Estimates for ideal, clean interfaces

Pd (100) [Fm-3m]/YPt2 (111) [Fd-3m] stack
functional: ML-predicted r2SCAN+rVV10
separation work: 4.27 J/m2

I4/m Nb5Se4(100) on Fm-3m RbI(100)
functional: ML-predicted r2SCAN+rVV10
remark: this method failed a lab check: work of separation
separation work: 0.17 J/m2

interface between Ce (001) and N-terminated ε-Fe2N-structured Ta2N (0001)
functional: ML-predicted r2SCAN+rVV10
remark: this method has passed no lab check, and failed one on pairs that react
ideal work of separation (W_sep): 3.63 J/m2

Ta (110) [Im-3m]/CaH2 (001) [Pnma] stack
functional: ML-predicted r2SCAN+rVV10
remark: this method failed a lab check: work of separation
separation work: 1.63 J/m2

TbHg (110) [Pm-3m]/Cr (100) [Im-3m] stack
functional: ML-predicted r2SCAN+rVV10
separation work: 2.57 J/m2

Fm-3m HfN(100) on P63/mmc InGaO3(10-12)
functional: ML-predicted r2SCAN+rVV10
remark: this method failed a lab check: work of separation
separation work: 3.3 J/m2

Ni3Sn4 (001) [C2/m]/Pt (100) [Fm-3m] stack
functional: ML-predicted r2SCAN+rVV10
separation work: 4.18 J/m2

HfSiS (001) [P4/nmm]/RbTmS2 (10-14) [R-3m] stack
functional: ML-predicted r2SCAN+rVV10
remark: this method failed a lab check: work of separation
separation work: 0.39 J/m2

P63/mmc Ru(10-10) on Pnma HfSi(210)
functional: ML-predicted r2SCAN+rVV10
separation work: 4.27 J/m2

P6/mmm LaCu2(10-11) on P-3m1 SrZn2As2(0001)
functional: ML-predicted r2SCAN+rVV10
remark: this method failed a lab check: work of separation
separation work: 1.72 J/m2

Fm-3m TiN(100) on Pnma SrHfO3(101)
functional: ML-predicted r2SCAN+rVV10
remark: this method failed a lab check: work of separation
separation work: 2.33 J/m2

HfN (100) [Fm-3m]/NaRhO2 (10-14) [R-3m] stack
functional: ML-predicted r2SCAN+rVV10
remark: this method failed a lab check: work of separation
separation work: 3.36 J/m2

I-42m V3S(110) on P4/mbm Nb3Si2(100)
functional: ML-predicted r2SCAN+rVV10
separation work: 3.56 J/m2

interface between Rh (111) and orthorhombic perovskite-structured CaZrO3 (001)
functional: ML-predicted r2SCAN+rVV10
remark: this method failed a lab check: a work of adhesion's change between two substrates
ideal work of separation (W_sep): 1.58 J/m2

Fm-3m NaCl(100) on I4/mmm Ba2HfS4(001)
functional: ML-predicted r2SCAN+rVV10
separation work: 0.34 J/m2

ScS (100) [Fm-3m]/Ba3SnO (100) [Pm-3m] stack
functional: ML-predicted r2SCAN+rVV10
separation work: 1.22 J/m2